# Neural-network predictions (not simulated directly)

We ran ML-r²SCAN+rVV10 on CuKPaSe3 (space group Cmcm, no. 63) and found that its largest sphere-integrated spin magnetic moment is 0.99 Bohr magnetons.
When Ga3Ni7Pt8 (space group P42mc) is calculated with ML-r2SCAN, the largest sphere-integrated spin magnetic moment is 0.94 Bohr magnetons.
When YIrLi3 (space group Amm2) is calculated with ML-r2SCAN, the largest sphere-integrated spin magnetic moment is 0.19 Bohr magnetons.
When LaMgRu4 (space group R3m) is calculated with ML-r2SCAN, the largest sphere-integrated spin magnetic moment is 0.54 Bohr magnetons.
We ran ML-r2SCAN on Ag2AlCoF6 (space group P-1, no. 2) and found that its largest sphere-integrated spin magnetic moment is 2.58 Bohr magnetons.
When Nb4VRu5 (space group P4/mmm) is calculated with ML-r2SCAN, the largest sphere-integrated spin magnetic moment is 0.75 Bohr magnetons.
We ran ML-r2SCAN on NbPd8V2 (space group Pmm2, no. 25) and found that its largest sphere-integrated spin magnetic moment is 1.68 Bohr magnetons.
We ran ML-r2SCAN on ClCsIr2N2Sr (space group I4/mmm, no. 139) and found that its largest sphere-integrated spin magnetic moment is 0.24 Bohr magnetons.
When Cu2Mn4O8Sb (space group R-3m, no. 166) is calculated with ML-r²SCAN+U, the largest sphere-integrated spin magnetic moment is 4.20 Bohr magnetons.
When Au2MnSc (space group I4/mmm, no. 139) is calculated with ML-r2SCAN, the largest sphere-integrated spin magnetic moment is 4.12 Bohr magnetons.
We ran ML-r2SCAN on V2CoIr9 (space group P4/mmm) and found that its largest sphere-integrated spin magnetic moment is 2.16 Bohr magnetons.
When Cr3InS5 (space group C2/m, no. 12) is calculated with ML-r2SCAN, the largest sphere-integrated spin magnetic moment is 2.74 Bohr magnetons.
We ran ML-r2SCAN on Ca3Co2Zr3 (space group Cmcm, no. 63) and found that its largest sphere-integrated spin magnetic moment is 1.11 Bohr magnetons.
When V8Ir3Pt12Rh (space group P4mm) is calculated with ML-r2SCAN, the largest sphere-integrated spin magnetic moment is 1.11 Bohr magnetons.
When C2GaSV4 (space group P-6m2, no. 187) is calculated with ML-r2SCAN, the largest sphere-integrated spin magnetic moment is 0.38 Bohr magnetons.
When CrFeO6Sc2 (space group R3, no. 146) is calculated with ML-r²SCAN+U, the largest sphere-integrated spin magnetic moment is 3.97 Bohr magnetons.
We ran ML-r²SCAN+U on Br24Ga2Li6Np3Th (space group P4_2/mnm, no. 136) and found that its largest sphere-integrated spin magnetic moment is 3.78 Bohr magnetons.
When RbCoF4 (space group P21/c) is calculated with ML-r²SCAN+U, the largest sphere-integrated spin magnetic moment is 3.13 Bohr magnetons.
When CaMnIn4S8 (space group R3m) is calculated with ML-r²SCAN+rVV10, the largest sphere-integrated spin magnetic moment is 4.37 Bohr magnetons.
When Al11FeZr (space group C2/m, no. 12) is calculated with ML-r2SCAN, the largest sphere-integrated spin magnetic moment is 1.39 Bohr magnetons.
We ran ML-r²SCAN+U on FrGdMo2O8 (space group C2/m) and found that its largest sphere-integrated spin magnetic moment is 6.82 Bohr magnetons.
When Au2Ru2Ge (space group P4/mbm) is calculated with ML-r2SCAN, the largest sphere-integrated spin magnetic moment is 0.56 Bohr magnetons.
We ran ML-r2SCAN on Al20Au2MnPd7 (space group Cmmm, no. 65) and found that its largest sphere-integrated spin magnetic moment is 2.94 Bohr magnetons.
When Fe2PZr3 (space group P4/mmm, no. 123) is calculated with ML-r2SCAN, the largest sphere-integrated spin magnetic moment is 1.96 Bohr magnetons.
When TlCrSnS3 (space group Cmcm) is calculated with ML-r2SCAN, the largest sphere-integrated spin magnetic moment is 2.72 Bohr magnetons.
When BaCoF6Pd (space group P4_2nm, no. 102) is calculated with ML-r2SCAN, the largest sphere-integrated spin magnetic moment is 2.60 Bohr magnetons.
When Zr4CrSe8 (space group C2/m) is calculated with ML-r2SCAN, the largest sphere-integrated spin magnetic moment is 3.39 Bohr magnetons.
We ran ML-r²SCAN+rVV10 on As3Cr3Sc (space group R3m, no. 160) and found that its largest sphere-integrated spin magnetic moment is 3.16 Bohr magnetons.
We ran ML-r²SCAN+rVV10 on Ag2MnS2Se2Sn (space group C2, no. 5) and found that its largest sphere-integrated spin magnetic moment is 4.21 Bohr magnetons.
When CoMgSn4 (space group Pmma, no. 51) is calculated with ML-r2SCAN, the largest sphere-integrated spin magnetic moment is 0.53 Bohr magnetons.
When Ga2O6U (space group P-31m, no. 162) is calculated with ML-r²SCAN+U, the largest sphere-integrated spin magnetic moment is 0.96 Bohr magnetons.
We ran ML-r²SCAN+rVV10 on BaRuTe3 (space group P2_1/m, no. 11) and found that its largest sphere-integrated spin magnetic moment is 0.65 Bohr magnetons.